formula	symmetry	functional	resistivity at 300 K [μΩ cm]
Zn14Ag21Ir5	Fm-3m	ML-r2SCAN meta-GGA	19.1